| Compound | Space group | Functional | Result |
|---|---|---|---|
| rhombohedral gallium chromium cobalt oxide (GaCr2CoO6) | R3 | ML-HSE | estimated band gap 3.91 eV |
| Li3Y2ScS6 | C2/m | ML-r²SCAN | electronic permittivity by r2SCAN 5.54 |